| compound | symmetry | functional | formation energy from the elements [eV atom⁻¹] |
|---|---|---|---|
| Mg5(CN2)4(OH)F | #44 | ML-r2SCAN+rVV10 | -1.1 |
| CaSiS3 | #65 | ML-r2SCAN+rVV10 | -1.4 |
| GaAlSe2 | Cmmm | ML-r2SCAN+rVV10 | -0.7 |
| Mg2SiAl9 | #123 | ML-r2SCAN | 0.1 |
| Ni2LaGeAs | #187 | ML-r2SCAN | -0.8 |
| Hf2N | #58 | ML-r2SCAN | -1.4 |
| Al2RhMnSr | #119 | ML-r2SCAN | -0.5 |
| Ag2CdGeS4 | P-1 | ML-HSE06+D3 | -0.4 |
| GdScWO6 | P321 | ML-r2SCAN | -3.2 |
| Pt2Pd2Ni3CaO12 | #8 | ML-r2SCAN | -1.0 |
| Ni3Cu2Co2Ti | #25 | ML-r2SCAN | -0.1 |
| HfFe2Ra2O7 | #4 | ML-r2SCAN+U | -2.7 |